Surrogate-model predictions for materials that may not exist (not first-principles results).

With ML-r2SCAN+U, we obtain for Ca2RhVO6 (P21/c) a predicted least direct gap slope with log volume of -0.82 eV.

Calculations on trigonal Sm2Ru2O7 (P321, #150) with ML-DFT (r2SCAN) (remark: 4f levels left out) yield a predicted least direct gap slope with log volume of 0.31 eV.

Calculations on monoclinic gallaborane (C2/c, #15) with ML-r2SCAN+rVV10 yield a predicted least direct gap slope with log volume of 1.52 eV.

With ML-r2SCAN+rVV10, we obtain for Ba2GeS4 (P21/m) a predicted least direct gap slope with log volume of 0.68 eV.

With ML-r2SCAN+rVV10, we obtain for triclinic C26H32N4O8Zn (P-1, #2) a predicted least direct gap slope with log volume of 1.08 eV.

Calculations on triclinic MgZnScAlS5 (P1, #1) with ML-r2SCAN+rVV10 yield a predicted least direct gap slope with log volume of 1.09 eV.

With ML-DFT (r2SCAN), we obtain for monoclinic Tl3VP4Pb5O19 (C2/m, #12) a predicted least direct gap slope with log volume of 0.54 eV.

Calculations on Al2Cd2NiHgS7 (P4) with ML-DFT (r2SCAN) yield a predicted least direct gap slope with log volume of 0.52 eV.